Estimates, from a fitted model

Note that the room-temperature ML-estimated lattice constant a of Li0.4P0.6Al2Pd (space group Fm-3m, no. 225) is 9.08 Å.